# Machine-learning estimates (not calculations)

| compound | space group | case | theory | remark | result |
|---|---|---|---|---|---|
| CaFe2O4-type strontium yttrate | - | Mn-on-Y substitution, optimal growth conditions for forming the defect | ML-r2SCAN with HSE06 band edges | further charges may be stable | formation energy with Fermi level in mid gap 1.08 eV |
| As4 Sn3(110) | P-43m | - | ML-r²SCAN | - | surface energy 0.59 J/m2 |
| amorphous silicon boron oxynitride (Si₀.₇₉B₀.₂₁O₀.₇₇₆N₀.₇₄₆) | - | - | ML-r2SCAN+rVV10 | a learned potential made the glass | density 2.54 g/cm³ |
| In4 Mg17 Se19 Te4 | C2 | - | ML-r²SCAN | - | predicted band gap 2.18 eV |